Surrogate-model predictions

* beta-trisilicon tetranitride, carbon–potassium complex (C_{Si}–K_{i}): ML-hybrid DFT (HSE06) binding energy (positive if they attract) (C_Si(-1) + K_i(+1) → C_Si–K_i(0)) 1.94 eV
* diamond-cubic carbon [Fd-3m], carbon-vacancy-assisted migration of carbon-site arsenic, 1+ charge state: ML-estimated DFT (r2SCAN) migration barrier 9.35 eV
* α-quartz silicon(IV) oxide [P3221], hafnium–carbon complex (Hf_{Si}–C_{i}): ML-hybrid DFT (HSE06) binding energy (positive if they attract) (Hf_Si(0) + C_i(+1) → Hf_Si–C_i(+1)) 0.47 eV
* GaP (gallium monophosphide), N_{i} migration, 1- charge state: ML-estimated DFT (r2SCAN) migration barrier 1.45 eV
* zircon-type hafnium(IV) silicate, titanium–sodium complex (Ti_{Hf}–Na_{i}): ML-predicted hybrid DFT (HSE06) (remark: shallow levels aren't counted) transition level above valence band (-1/-3) 7.15 eV
* hexagonal lanthanum sesquioxide [P-3m1], zinc–vacancy complex (Zn_{La}–V_{O}): ML-estimated hybrid DFT (HSE06) binding energy (positive if they attract) (Zn_La(0) + v_O(+2) → Zn_La–v_O(+2)) 0.81 eV
* GaAs (gallium monoarsenide), phosphorus–strontium complex (P_{Ga}–Sr_{Ga}): ML-estimated hybrid DFT (HSE06) binding energy (positive if they attract) (P_Ga(0) + Sr_Ga(-1) → P_Ga–Sr_Ga(-1)) 0.44 eV
* ZnTe (zinc telluride), B_{i} migration, 3+ charge state: ML-predicted hybrid DFT (HSE06) migration barrier 1.04 eV
* rutile germanium(IV) oxide [P42/mnm], Ga_{i} migration, 3+ charge state: estimated hybrid DFT (HSE06) migration barrier 0.28 eV
* 4H-SiC [P63mc], P on C's site next to interstitial Cu: ML-hybrid DFT (HSE06) (remark: shallow levels aren't counted) transition level above valence band (+2/0) 2.13 eV
* fluorite-type cobalt disilicide [Fm-3m], cobalt-vacancy-assisted migration of cobalt-site fluorine: ML-predicted DFT (r2SCAN) migration barrier 3.27 eV
* ZnSe (zinc monoselenide), carbon–rhenium complex (C_{Se}–Re_{Zn}): ML-hybrid DFT (HSE06) (remark: shallow levels aren't counted) transition level above valence band (+1/0) 0.34 eV
* monoclinic zirconium(IV) oxide [P21/c], carbon–manganese complex (C_{Zr}–Mn_{Zr}): ML-predicted hybrid DFT (HSE06) binding energy (positive if they attract) (C_Zr(-2) + Mn_Zr(-2) → C_Zr–Mn_Zr(-4)) -0.12 eV
* 2H-moly disulfide [P63/mmc], calcium–fluorine complex (Ca_{Mo}–F_{S}): ML-predicted hybrid DFT (HSE06) binding energy (positive if they attract) (Ca_Mo(-2) + F_S(+1) → Ca_Mo–F_S(-1)) 2.15 eV
* Si2N2O (disilicon dinitride oxide) [Cmc21], boron–oxygen complex (B_{Si}–O_{N}): ML-estimated hybrid DFT (HSE06) (remark: shallow levels aren't counted) transition level below conduction band (0/-2) 0.61 eV
* diamond cubic Si [Fd-3m], Ag on Si's site next to interstitial Li: surrogate hybrid DFT (HSE06) (remark: shallow levels aren't counted) transition level above valence band (0/-1) 0.77 eV